At the ML-r²SCAN+rVV10 with HSE06 band edges level, monolayer phosphorene on PtTe2 (remark: this method failed a lab check) shows an n-SBH of 0.5 eV. According to ML-r²SCAN+rVV10 with HSE06 band edges, the As(01-12)/single-layer WSi<sub>2</sub>N<sub>4</sub> junction (remark: this method failed a lab check) has an n-SBH of 1.4 eV. According to ML-r²SCAN+rVV10 with HSE06 band edges, monolayer HfS2 on Co(10-10) (remark: this method failed a lab check) has an n-SBH of 0.4 eV. According to ML-r²SCAN+rVV10 with HSE06 band edges, the ZrC(100)/single-layer WSi<sub>2</sub>N<sub>4</sub> junction (remark: this method failed a lab check) has an n-SBH of 0.7 eV. At the ML-r²SCAN+rVV10 with HSE06 band edges level, the HfSiS/single-layer WSSe (Se side down) junction (remark: this method failed a lab check) shows an n-SBH of 1.5 eV. According to ML-r²SCAN+rVV10 with HSE06 band edges, monolayer SnS2 on VSe2 (remark: this method failed a lab check) has an n-SBH of 0.3 eV. At the ML-r²SCAN+rVV10 with HSE06 band edges level, the PtTe/single-layer MoSe<sub>2</sub> junction (remark: this method failed a lab check) shows an n-SBH of 1.0 eV. According to ML-r²SCAN+rVV10 with HSE06 band edges, the TiTe<sub>2</sub>/single-layer HfSe<sub>2</sub> junction (remark: this method failed a lab check) has an n-SBH of 0.3 eV. According to ML-r²SCAN+rVV10 with HSE06 band edges, the ZrTe<sub>2</sub>/single-layer InSe junction (remark: this method failed a lab check) has an n-SBH of 0.9 eV. At the ML-r²SCAN+rVV10 with HSE06 band edges level, the TiSe<sub>2</sub>/single-layer WSi<sub>2</sub>N<sub>4</sub> junction (remark: this method failed a lab check) shows an n-SBH of 2.3 eV. At the ML-r²SCAN+rVV10 with HSE06 band edges level, the NiSi<sub>2</sub>(110)/single-layer WS<sub>2</sub> junction (remark: this method failed a lab check) shows an n-SBH of 1.0 eV. At the ML-r²SCAN+rVV10 with HSE06 band edges level, monolayer PdS2 on Rh(110) (remark: this method failed a lab check) shows an n-SBH of 0.9 eV. According to ML-r²SCAN+rVV10 with HSE06 band edges, monolayer BiOI on NiSi2(110) (remark: this method failed a lab check) has an n-SBH of -0.2 eV. At the ML-r²SCAN+rVV10 with HSE06 band edges level, monolayer GeS on PdBi2 (remark: this method failed a lab check) shows an n-SBH of 0.8 eV. At the ML-r²SCAN+rVV10 with HSE06 band edges level, monolayer SnS on Nb(110) (remark: this method failed a lab check) shows an n-SBH of 0.9 eV. At the ML-r²SCAN+rVV10 with HSE06 band edges level, monolayer phosphorene on TiS2 (remark: this method failed a lab check) shows an n-SBH of 1.3 eV. At the ML-r²SCAN+rVV10 with HSE06 band edges level, the Ir(100)/single-layer MoSe<sub>2</sub> junction (remark: this method failed a lab check) shows an n-SBH of 0.9 eV. According to ML-r²SCAN+rVV10 with HSE06 band edges, the Sn(101)/single-layer MoTe<sub>2</sub> junction (remark: this method failed a lab check) has an n-SBH of 0.6 eV. According to ML-r²SCAN+rVV10 with HSE06 band edges, monolayer arsenene on Mo(100) (remark: this method failed a lab check) has an n-SBH of 1.1 eV. At the ML-r²SCAN+rVV10 with HSE06 band edges level, the CoSi<sub>2</sub>(110)/single-layer Bi<sub>2</sub>Te<sub>3</sub> junction (remark: this method failed a lab check) shows an n-SBH of -0.6 eV. At the ML-r²SCAN+rVV10 with HSE06 band edges level, the TiN(100)/single-layer MoSSe (Se side down) junction (remark: this method failed a lab check) shows an n-SBH of 0.3 eV. At the ML-r²SCAN+rVV10 with HSE06 band edges level, monolayer BiOI on W(111) (remark: this method failed a lab check) shows an n-SBH of -0.7 eV. At the ML-r²SCAN+rVV10 with HSE06 band edges level, the Pt<sub>3</sub>Sn(111)/single-layer antimonene junction (remark: this method failed a lab check) shows an n-SBH of 0.8 eV. At the ML-r²SCAN+rVV10 with HSE06 band edges level, the Ta(111)/single-layer Sb<sub>2</sub>Te<sub>3</sub> junction (remark: this method failed a lab check) shows an n-SBH of 0.0 eV.